Learned estimates of DFT results for materials that may not exist.

Task: estimate the ML-HSE06 + spin-orbit coupling result for the InGaAs (In content 12.5%)/InGaP (In content 62.5%) heterojunction grown on GaAs(001) (remark: this method failed a lab check).
Answer: valence band step from the second layer to the first layer 0.47 eV